Surrogate-model predictions

Crystal	Space group	Case	Theory	Result
hafnium dioxide (HfO2)	Pca2_1	nearest-neighbor In_Hf–Zr_Hf pair	ML-estimated HSE06	Eb for In_Hf⁺ + Zr_Hf⁰ ⇌ (In_Hf–Zr_Hf)⁺ (positive if bound) 0 eV
gallium(III) nitride (GaN)	-	nearest-neighbor Mg_Ga–Y_Ga pair	ML-predicted HSE06	Eb for Mg_Ga⁻ + Y_Ga⁰ ⇌ (Mg_Ga–Y_Ga)⁻ (positive if bound) 0.01 eV